Rough figures, taken from calculations and perturbed at random.

Note that the approximate r²SCAN energy required to form a vacancy for rhodium-vacancy-assisted migration of rhodium-site vanadium in fcc metallic rhodium is about 1.75 eV.
For the pair binding energy (neutral pair from neutral constituents, energy released on pairing) for the silicon-vacancy pair (Si_{As}–Vac_{As}) in zinc-blende gallium(III) arsenide (F-43m) (remark: v_As can rearrange into a lower defect), the approximate HSE06 value is about 1.64 eV.
Applied to the AlSb–CdS0.6875Se0.125Te0.1875 heterointerface, (110) orientation, at the in-plane lattice constant of GaSb (remark: this method failed a lab check: barrier for electrons), approximate HSE06 with spin–orbit coupling gives the conduction band offset ΔEc (positive if lower in AlSb) as about -1.10 eV.
The substitutional impurity energy on the silicon site in the second atomic plane of Si0.25Ge0.75, referenced to the principal interface site for substitutional Zn on Ge or Si sites at the Ge/Si0.25Ge0.75(001) interface (1.59×10¹⁴ cm⁻²) (remark: the alloy is an ordered stand-in), according to approximate r²SCAN, is about 0.19 eV.
Method: approximate r2SCAN+rVV10 with HSE06 band edges; property: conduction band offset ΔEc (positive if lower in Rb2PtCl6); structure: cubic Li2S (111) on top of cubic Rb2PtCl6 (111); value: 3.29 eV.
In the approximate r²SCAN description of Hf migration by the interstitial mechanism in BeO (P63mc, wurtzite, charge +4), the upper bound to the energy barrier for migration in three dimensions is about 2.4 eV.
Result for the carbon-vacancy pair (C_{O}–Vac_{O}) in bixbyite indium sesquioxide (Ia-3) (remark: C_O–v_O(+6) may not be converged; the host may rearrange around C_O(+4)), approximate HSE06 level, pair binding energy (C_{O}[+4] + Vac_{O}[+2] ⇌ (C_{O}-Vac_{O})[+6], energy released on pairing): -1.89 eV.
Applied to vanadium in nickel at 850 K, approximate r²SCAN gives the Gibbs energy of GB segregation as about -0.2 eV.
For tantalum-vacancy-assisted migration of tantalum-site palladium in bcc tantalum metal, approximate r²SCAN gives the energy required to form a vacancy as 3.10 eV.
Question: For C on Si's site next to interstitial Fe in diamond cubic Si (Fd-3m), what is the pair binding energy (C_{Si}[0] + Fe_{i}[+1] ⇌ (C_{Si}-Fe_{i})[+1], energy released on pairing) in approximate r²SCAN? Answer: 0.1 eV.
Result for Ca on Hf's site next to Ti on Hf's site in monoclinic HfO2 (P21/c) (remark: the host may rearrange around Ca_Hf–Ti_Hf(+1); the host may rearrange around Ca_Hf–Ti_Hf(0)), approximate HSE06 level, charge-state transition level (+1/0) under the CBM: about 5.5 eV.
Property: migration energy in the (0 0 1) plane; system: interstitial helium (He_{i}) diffusion in bulk 2H-molybdenum(IV) sulfide (neutral charge state); approximate r²SCAN value: 0.56 eV.
Modelling the fluorine-hydrogen pair (F_{O}–H_{i}) in periclase (magnesia) with approximate HSE06, one finds that the metastable charge-state transition level (+2/+1) under the CBM is about 2.51 eV.
Approximate r2SCAN with HSE06 band edges Schottky barrier Φn for a Pd3P contact on AlGaN2 (0001) (remark: this method failed its lab check): 2.21 eV.
For a system consisting of interstitial nickel (Ni_{i}) diffusion in wurtzite beryllia (2+ charge state, unpaired electrons: 2), the approximate r²SCAN migration energy in the (0 0 1) plane is about 1.52 eV.
Note on the antimony-nickel pair (Sb_{Si}–Ni_{i}) in diamond cubic elemental silicon: pair binding energy (neutral pair from neutral constituents, energy released on pairing) with approximate HSE06 is about -0.68 eV.
For the zinc-vacancy pair (Zn_{Ga}–Vac_{Ga}) in InGaZnO4 (indium gallium zinc oxide) (P2/m, ordered alloy structure) (remark: the host may rearrange around Zn_Ga–v_Ga(0); the host may rearrange around Zn_Ga–v_Ga(-1)), the approximate HSE06 charge-state transition level (0/-1) referenced to the VBM is 1.46 eV.
